Surrogate-model predictions

crystal, functional, work of separation [J/m2]
face-centered cubic Pb(111) on a body-centered cubic K(110) substrate, surrogate r2SCAN+rVV10, 0.65